Estimates for ideal, clean interfaces

With ML-estimated r2SCAN+rVV10, we obtain for Pnma CoB(001) on Pnma Ni2Si(001) an interface separation energy of 4.6 J m-2.